## potassium gadolinium oxide (KGd3O5) [Pnma], (410) surface
ML-r2SCAN+rVV10 results
specific surface energy: 0.98 J/m^2